Estimates, from a fitted model

# ML-estimated bandgap [eV]; ML-estimated Young's modulus [GPa]; ML-estimated average volume per atom [Å³]; ML-estimated Debye temperature [kelvin]
Cu1.93Zn0.98Si0.93Sn0.1Se4 1.95 75 21.4 270
ZrS₅ 1.50 35.0 22.5 230
CaSe₀.₈Te₀.₂ 3.77 78 27.2 300
GaP₀.₂₁As₀.₇₉ 1.68 117 22.1 360
TePI 1.57 29.2 31.9 150
Ba₀.₃Ca₀.₇O 5.48 148 15.96 460
Hg0.87Cd0.13Te 0.14 37.7 33.6 140
IrBiS₃ 0.76 93 20.1 240
Cs2Cd3Se4 2.66 29.3 31.8 150
AgFeBa₄Se₆ 1.27 49.6 29.7 190
K₃.₉₅Na₀.₀₅PbO₄ 2.31 37.3 20.8 240
Ag₀.₉₅Cu₀.₀₅AsS₂ 1.97 34.6 21.2 200
Na0.7K0.3F 10.69 61 14.37 430
CsAuCl₃.₈₄Br₀.₁₆ 2.33 13.1 31.1 110
LiFeV₂O₆.₈₆S₀.₁₄ 1.87 101 12.21 470
InSmTe₃ 0.80 43.0 32.9 170
Ge₀.₂₄TePb₀.₇₆ 0.32 54 31.9 170
InTlTe₂S₆ 1.82 31.9 26.3 180
V₁.₉₇Ho₀.₀₃O₅ 2.18 97 12.77 440
Bi₂FeAsO₆ 1.89 81 14.28 280
P4/nmm CoCd₂CrPO₃ 0.84 121 13.46 310
Na2NdBrO4 3.74 71 15.26 340
Cu₂ZnSnS₁.₂₄Se₂.₇₆ 1.16 69 22.0 260
NiAl₂Se₄ 1.32 55 22.0 230